Machine-learning estimates, not calculations

[ML-predicted r2SCAN+rVV10] R-3 Mo3Te4(01-12) on Im-3m Fe(110): separation work = 1.44 J/m2